According to ML-r2SCAN+rVV10, Ge4SiSe6 [#9] has a G-modulus of 10.9 GPa. At the ML-r2SCAN meta-GGA level, a dilute Sb solute in Mn [#229] shows an E_sol relative to the pure solute element of 0.03 eV.